Estimates for ideal, clean interfaces

Formula  Functional  Remark  Result
orthorhombic CaCl2(010) grown on rhombohedral Ba3Nb2O8(01-12)  surrogate r2SCAN+rVV10  -  work of separation (WoS) 1 J m-2
fcc Pd(111) grown on trigonal BaMg2Bi2(10-11)  surrogate r2SCAN+rVV10  this method failed a lab check: work of separation  work of separation (WoS) 2 J m-2
cubic ScPt3(110) grown on fcc Pt(111)  surrogate r2SCAN+rVV10  -  work of separation (WoS) 3.9 J m-2
Pd(111) deposited on Si-terminated V3Si(111)  surrogate r2SCAN+rVV10  this method has passed no lab check, and failed one on pairs that react  interfacial cleavage energy 4.5 J m-2
hexagonal Ru(10-10) grown on orthorhombic NbB(111)  surrogate r2SCAN+rVV10  -  work of separation (WoS) 5.5 J m-2
Fm-3m Cu(111) on R-3m Sr3V2O8(0001)  surrogate r2SCAN+rVV10  this method failed a lab check: work of separation  work of separation (WoS) 0.6 J m-2
Fm-3m TaN(100) on I41/amd ZrSiO4(110)  surrogate r2SCAN+rVV10  this method failed a lab check: work of separation  work of separation (WoS) 1.4 J m-2
hcp Er(10-10) grown on TaN(10-10) (P-62m)  surrogate r2SCAN+rVV10  -  work of separation (WoS) 4.1 J m-2